A fitted model's guesses for known or invented materials (not simulated directly)

With ML-r²SCAN+rVV10 with HSE06 band edges, we obtain for As incorporated on the Se sublattice in trigonal AlSiSe3 (P-31m) (in the growth that favours it most) (remark: further charges may be stable) a formation energy (E_F = E_g/2) of 1.19 eV.
Calculations on Mg incorporated on the Na sublattice in triclinic Na4GeO4 (P-1) (in the growth that favours it most) with ML-r²SCAN with HSE06 band edges (remark: further charges may be stable) yield a formation energy (E_F = E_g/2) of -0.31 eV.
Calculations on In incorporated on the Cd sublattice in tetragonal CdGeP2 (I-42d) (in the growth that favours it most) with ML-r²SCAN with HSE06 band edges (remark: further charges may be stable) yield a formation energy (E_F = E_g/2) of 0.23 eV.
With ML-r²SCAN+rVV10 with HSE06 band edges, we obtain for S on Ca's site in Ca2HfZrS6 (Pc) (in the growth that favours it most) (remark: further charges may be stable) a formation energy (E_F = E_g/2) of 1.43 eV.